Neural-network predictions for known or invented materials

Formula  Symmetry  System  Method  Remark  Result
GaSAsSe  P6̄m2, hexagonal  -  ML-r²SCAN  -  ion-clamped dielectric constant (r²SCAN) 7.67
ZnCu₂GeSe₂S₂  Pmn2₁, orthorhombic  Si dopant on a Ge site, in the growth that favours it most  ML-r2SCAN with HSE06 band edges  further charges may be stable  formation energy with the Fermi level at midgap 0.11 eV
C₁₁H₁₂NO₅P  P2₁, monoclinic  -  ML-HSE06  -  estimated electronic band gap 4.44 eV
P63/mmc Ti2AlN(10-10) on P4mm PbTiO3(100)  -  -  ML-r2SCAN+rVV10 with HSE06 band edges  this method failed a lab check  barrier height ΦBn 0.21 eV